# Machine-learning estimates for real and hypothetical materials (not first-principles results)

Compound	Method	Remark	Result
KNbO3–SrTi0.25Hf0.75O3 heterointerface, coherently strained to (001)-oriented YScO3	an ML model of a dielectric-dependent hybrid + spin-orbit coupling	this method failed a lab check	valence band discontinuity ΔE_v (positive if higher in KNbO3) 0.3 eV
LaAl0.75Sc0.25O3/LaGa0.5Sc0.5O3 on SrTiO3(001)	an ML model of a dielectric-dependent hybrid + spin-orbit coupling	this method failed a lab check	valence band discontinuity ΔE_v (positive if higher in LaAl0.75Sc0.25O3) 0.0 eV
β-(Al0.75In0.25)2O3–β-AlIn0.5Ga0.5O3 heterointerface, coherently strained to (−201)-oriented β-Ga2O3	an ML model of a dielectric-dependent hybrid + spin-orbit coupling	this method failed a lab check	valence band discontinuity ΔE_v (positive if higher in β-Al1.5In0.5O3) -0.3 eV
β-Al1.25Ga0.75O3/β-Al1.5In0.5O3 on β-AlIn0.5Ga0.5O3(001)	an ML model of a dielectric-dependent hybrid + spin-orbit coupling	this method failed a lab check	valence band discontinuity ΔE_v (positive if higher in β-Al1.25Ga0.75O3) 0.1 eV
La0.5Bi0.5GaO3–Ba0.5Sr0.5TiO3 heterointerface, coherently strained to (001)-oriented GdScO3	an ML model of a dielectric-dependent hybrid + spin-orbit coupling	this method failed a lab check	valence band discontinuity ΔE_v (positive if higher in La0.5Bi0.5GaO3) 0.3 eV
La0.5Bi0.5ScO3–K0.5Ag0.5SbO3 heterointerface, coherently strained to (001)-oriented NaTaO3	an ML model of a dielectric-dependent hybrid + spin-orbit coupling	this method failed a lab check	valence band discontinuity ΔE_v (positive if higher in La0.5Bi0.5ScO3) 0.6 eV
K0.5Ag0.5Ta0.5Nb0.5O3–Ba0.5Sr0.5TiO3 heterointerface, coherently strained to (001)-oriented NdScO3	an ML model of a dielectric-dependent hybrid + spin-orbit coupling	this method failed a lab check	valence band discontinuity ΔE_v (positive if higher in K0.5Ag0.5Ta0.5Nb0.5O3) 0.0 eV
K0.5Ag0.5SbO3–Sr0.5Pb0.5Zr0.25Ti0.75O3 heterointerface, coherently strained to (001)-oriented KTa0.25Nb0.75O3	an ML model of a dielectric-dependent hybrid + spin-orbit coupling	this method failed a lab check	valence band discontinuity ΔE_v (positive if higher in K0.5Ag0.5SbO3) -0.5 eV
La0.5Y0.5Ga0.5Lu0.5O3–LaAl0.5Sc0.5O3 heterointerface, coherently strained to (001)-oriented GdScO3	an ML model of a dielectric-dependent hybrid + spin-orbit coupling	this method failed a lab check	valence band discontinuity ΔE_v (positive if higher in La0.5Y0.5Ga0.5Lu0.5O3) 0.2 eV
β-Al0.75In0.5Ga0.75O3–β-(Al0.25Ga0.75)2O3 heterointerface, coherently strained to (010)-oriented β-Al0.25Ga1.75O3	an ML model of a dielectric-dependent hybrid + spin-orbit coupling	this method failed a lab check	valence band discontinuity ΔE_v (positive if higher in β-Al0.75In0.5Ga0.75O3) 0.0 eV
Sr0.5Pb0.5SnO3–LaScO3 heterointerface, coherently strained to (001)-oriented SrZr0.5Sn0.5O3	an ML model of a dielectric-dependent hybrid + spin-orbit coupling	this method failed a lab check	valence band discontinuity ΔE_v (positive if higher in Sr0.5Pb0.5SnO3) 0.4 eV
SrSnO3–Ba0.5Pb0.5Sn0.25Ti0.75O3 heterointerface, coherently strained to (001)-oriented AgTaO3	an ML model of a dielectric-dependent hybrid + spin-orbit coupling	this method failed a lab check	valence band discontinuity ΔE_v (positive if higher in SrSnO3) -1.5 eV
β-Al0.5In0.25Ga1.25O3–β-(Al0.75Ga0.25)2O3 heterointerface, coherently strained to (001)-oriented β-AlIn0.25Ga0.75O3	an ML model of a dielectric-dependent hybrid + spin-orbit coupling	this method failed a lab check	valence band discontinuity ΔE_v (positive if higher in β-Al0.5In0.25Ga1.25O3) 0.4 eV
K0.5Ag0.5TaO3–PbHf0.5Ti0.5O3 heterointerface, coherently strained to (001)-oriented K0.5Na0.5Nb0.5Sb0.5O3	an ML model of a dielectric-dependent hybrid + spin-orbit coupling	this method failed a lab check	valence band discontinuity ΔE_v (positive if higher in K0.5Ag0.5TaO3) -0.8 eV
Ba0.5Sr0.5Hf0.75Ti0.25O3–BaSnO3 heterointerface, coherently strained to (001)-oriented BaSnO3	an ML model of a dielectric-dependent hybrid + spin-orbit coupling	this method failed a lab check	valence band discontinuity ΔE_v (positive if higher in Ba0.5Sr0.5Hf0.75Ti0.25O3) 0.2 eV
NaSbO3–Ba0.5Sr0.5TiO3 heterointerface, coherently strained to (001)-oriented NdGaO3	an ML model of a dielectric-dependent hybrid + spin-orbit coupling	this method failed a lab check	valence band discontinuity ΔE_v (positive if higher in NaSbO3) -1.3 eV
K0.5Na0.5SbO3/PbSnO3 on CaSnO3(001)	an ML model of a dielectric-dependent hybrid + spin-orbit coupling	this method failed a lab check	valence band discontinuity ΔE_v (positive if higher in K0.5Na0.5SbO3) -1.2 eV
β-AlIn0.5Ga0.5O3/β-Al0.5Ga1.5O3 on β-Al1.25Ga0.75O3(−201)	an ML model of a dielectric-dependent hybrid + spin-orbit coupling	this method failed a lab check	valence band discontinuity ΔE_v (positive if higher in β-AlIn0.5Ga0.5O3) 0.3 eV
SrSnO3–K0.5Na0.5NbO3 heterointerface, coherently strained to (001)-oriented SrTiO3	an ML model of a dielectric-dependent hybrid + spin-orbit coupling	this method failed a lab check	valence band discontinuity ΔE_v (positive if higher in SrSnO3) -0.6 eV
La0.5Bi0.5InO3/CaHfO3 on LaGaO3(001)	an ML model of a dielectric-dependent hybrid + spin-orbit coupling	this method failed a lab check	valence band discontinuity ΔE_v (positive if higher in La0.5Bi0.5InO3) 1.1 eV
YAl0.25In0.75O3/PbTiO3 on SrTiO3(001)	an ML model of a dielectric-dependent hybrid + spin-orbit coupling	this method failed a lab check	valence band discontinuity ΔE_v (positive if higher in YAl0.25In0.75O3) -1.0 eV
SrTiO3/K0.5Ag0.5Ta0.25Nb0.75O3 on LSAT(001)	an ML model of a dielectric-dependent hybrid + spin-orbit coupling	this method failed a lab check	valence band discontinuity ΔE_v (positive if higher in SrTiO3) -0.3 eV
K0.5Na0.5NbO3–NaSbO3 heterointerface, coherently strained to (001)-oriented GdScO3	an ML model of a dielectric-dependent hybrid + spin-orbit coupling	this method failed a lab check	valence band discontinuity ΔE_v (positive if higher in K0.5Na0.5NbO3) 0.7 eV
BaTiO3–La0.5Bi0.5ScO3 heterointerface, coherently strained to (001)-oriented AgTaO3	an ML model of a dielectric-dependent hybrid + spin-orbit coupling	this method failed a lab check	valence band discontinuity ΔE_v (positive if higher in BaTiO3) -0.7 eV
SrZr0.5Ti0.5O3–KNb0.25Sb0.75O3 heterointerface, coherently strained to (001)-oriented SrTiO3	an ML model of a dielectric-dependent hybrid + spin-orbit coupling	this method failed a lab check	valence band discontinuity ΔE_v (positive if higher in SrZr0.5Ti0.5O3) 0.5 eV
β-(Al0.75In0.25)2O3–β-Al1.25In0.25Ga0.5O3 heterointerface, coherently strained to (001)-oriented β-Ga2O3	an ML model of a dielectric-dependent hybrid + spin-orbit coupling	this method failed a lab check	valence band discontinuity ΔE_v (positive if higher in β-Al1.5In0.5O3) 0.0 eV
KTaO3–Ca0.5Pb0.5SnO3 heterointerface, coherently strained to (001)-oriented KSbO3	an ML model of a dielectric-dependent hybrid + spin-orbit coupling	this method failed a lab check	valence band discontinuity ΔE_v (positive if higher in KTaO3) -0.9 eV
PbSnO3/SrZr0.75Hf0.25O3 on Ba0.5Pb0.5HfO3(001)	an ML model of a dielectric-dependent hybrid + spin-orbit coupling	this method failed a lab check	valence band discontinuity ΔE_v (positive if higher in PbSnO3) 0.9 eV
La0.5Bi0.5Al0.25Sc0.75O3–KNb0.5Sb0.5O3 heterointerface, coherently strained to (001)-oriented PbZr0.25Ti0.75O3	an ML model of a dielectric-dependent hybrid + spin-orbit coupling	this method failed a lab check	valence band discontinuity ΔE_v (positive if higher in La0.5Bi0.5Al0.25Sc0.75O3) 1.2 eV
β-Al0.5In0.25Ga1.25O3/β-AlGaO3 on β-Al0.75Ga1.25O3(001)	an ML model of a dielectric-dependent hybrid + spin-orbit coupling	this method failed a lab check	valence band discontinuity ΔE_v (positive if higher in β-Al0.5In0.25Ga1.25O3) 0.2 eV
La0.5Bi0.5Ga0.5Y0.5O3–PbHfO3 heterointerface, coherently strained to (001)-oriented BaSnO3	an ML model of a dielectric-dependent hybrid + spin-orbit coupling	this method failed a lab check	valence band discontinuity ΔE_v (positive if higher in La0.5Bi0.5Ga0.5Y0.5O3) -0.1 eV
β-(In0.125Ga0.875)2O3–β-AlIn0.5Ga0.5O3 heterointerface, coherently strained to (001)-oriented β-Al1.5Ga0.5O3	an ML model of a dielectric-dependent hybrid + spin-orbit coupling	this method failed a lab check	valence band discontinuity ΔE_v (positive if higher in β-In0.25Ga1.75O3) -0.1 eV